An O self-interstitial in Zn2OS (space group #143) (at the chemical potential limit most favorable to the defect) was studied in ML-r2SCAN with HSE06 band edges (remark: further charges may be stable), where its formation energy with Fermi level in mid gap equals 1.89 eV.

Within ML-HSE06 hybrid DFT, the (0001) surface of Mg3Cd2O5 (space group R-3m) (from the bulk band edges) is found to have an ionization energy of 5.60 eV.

Within ML-r2SCAN meta-GGA, Ti and V on each other's sites in TiVSn (space group P4/nmm) (charge: 0) is found to have an energy to exchange two nearby atoms of 0.32 eV.

the Cr(110)–Ga2O3(0001) (corundum structure) interface was studied in ML-r2SCAN+rVV10 with HSE06 band edges, where its electron barrier equals 1.03 eV.

amorphous Zr0.86Sn0.14O2 was studied in ML-r2SCAN+rVV10 (remark: a learned potential made the glass), where its Young's modulus equals 138 GPa.

a film of HfO2(110) (Fm-3m) on Ca2Ge(100) (Pnma) was studied in ML-r2SCAN+rVV10 (remark: this method failed a lab check), where its work of separation equals 1.62 J/m².

amorphous Si82Sr12Ti6 oxide was studied in ML-r2SCAN meta-GGA (remark: a learned potential made the glass), where its estimated gap with tail states equals 3.44 eV.

a film of Al(100) (Fm-3m) on RbH(100) (Fm-3m) was studied in ML-r2SCAN+rVV10 (remark: this method failed a lab check), where its work of separation equals 0.37 J/m².

A (001)-oriented surface of Y2RaO4 (space group #62) (from the bulk band edges) was studied in ML-r2SCAN meta-GGA, where its ionization energy equals 4.92 eV.

Ge interstitial migration in In3Ge2 (space group #166) (path: the easiest) was studied in ML-r2SCAN on a learned potential's paths, where its migration barrier equals 0.29 eV.

The (131) surface of YSc2IO8 (space group Cmmm) was studied in ML-r2SCAN meta-GGA, where its ionization energy equals 6.68 eV.

Within ML-r2SCAN+rVV10, the Al3Sc(111)–VSi-terminated V3Si(001) (A15 type) interface (remark: this method failed a lab check) is found to have a work of separation of 3.25 J/m².